Values estimated by a neural network for possibly hypothetical materials.

When RbMnInBr4 (P21/m) is calculated with ML-r2SCAN+U+rVV10 shifted to the HSE06 gap, the absorption threshold for vertical transitions at α = 10 μm⁻¹ is 4.21 eV.